Learned estimates of DFT results for known or invented materials:

MgTa2O5 in C2 by ML-r2SCANh (remark: without LO-TO splitting) => highest optical phonon frequency at Γ 808 cm^-1
Ag1 Bi1 O2 in #166 by ML-r2SCAN => formation energy -0.78 eV/atom
Ba1 Na1 Sb1 in #129, (110) facet by ML-r2SCAN => surface energy γ 0.47 J/m²
Mo4 O27 Sm8 U1 in #52 by ML-r2SCAN => static dielectric constant κ 18.5
Al1 Ca3 F18 Sc3 in #12, Ti replacing Al by ML-r2SCAN with HSE06 band edges (remark: further charges may be stable) => (0/-) thermodynamic transition level above the valence band edge 7.49 eV
Hf2 Pd1 Y1 in #166 by ML-r2SCAN => formation energy -0.29 eV/atom
Ca1 F2 Lu1 S3 Sc1 in #2 by ML-r2SCAN => formation energy -3.03 eV/atom
Pd1 Sb1 Ta6 in #44 by ML-PBEsol => shear modulus of elasticity 64 GPa
orthorhombic perovskite-structured LaGaO$_{3}$(120) covered by Co(0001) by ML-r2SCAN+rVV10 with HSE06 band edges => Schottky barrier to the conduction band 2.36 eV
Ni1 P1 Zn1 in #129, (111) facet by ML-r2SCAN => workfunction 4.81 eV
amorphous Zn$_{0.56}$Si$_{0.31}$Ti$_{0.13}$O$_{1.44}$ by ML-r2SCAN (remark: a learned potential made the glass) => ε(0) 10.6
Cd1 Se1 in #216, Ag replacing Cd by ML-r2SCAN+rVV10 with HSE06 band edges (remark: further charges may be stable) => (0/-) thermodynamic transition level above the valence band edge 0.56 eV
Cs1 In2 Si2 Te2 in #115 by ML-r2SCAN => formation energy -0.37 eV/atom
AgNbS3 in Cmcm by ML-r2SCAN => formation energy -0.77 eV/atom
amorphous Sn61In25Hf14 oxide by ML-r2SCAN+rVV10 (remark: a learned potential made the glass) => formation energy per atom (E$_{form}$) -2.04 eV/atom
Hf1 N2 Ti1 in #141 by ML-r2SCAN => plasma frequency 7.20 eV
Ba4Zr3O10 in C2 by ML-r2SCAN => bulk modulus B 126 GPa
Ge2 N2 O1 in #36, N antisite on the O site by ML-HSE06 (remark: further charges may be stable) => (0/-) thermodynamic transition level above the valence band edge 2.29 eV
EuMgGe in Pnma, Eu and Mg on each other's sites, charge: 0 by ML-r2SCAN => formation energy of a pair of neighbouring anti-site defects 1.50 eV
B2 Fe7 La3 in #166, (0001) facet by ML-r2SCAN => workfunction 2.50 eV
Hf1 I1 Ir1 in #216, diffusion of interstitial Hf, path: the easiest by ML-r2SCAN on a learned potential's paths => diffusion barrier 1.63 eV
amorphous Al$_{0.57}$Si$_{0.43}$O$_{x}$N$_{y}$ (N/(N+O) = 0.15) by ML-r2SCAN+rVV10 (remark: a learned potential made the glass) => dens. 2.84 g/cm^3
Ru1 Si2 in #64, neutral vacancy on the Si sublattice, μ_Si at the Si-rich limit by ML-r2SCAN => defect formation enthalpy ΔH$_{f}$ 2.46 eV
NbSn$_{2}$/AlP(110) by ML-r2SCAN with HSE06 band edges (remark: this method failed a lab check) => Schottky barrier to the conduction band 0.83 eV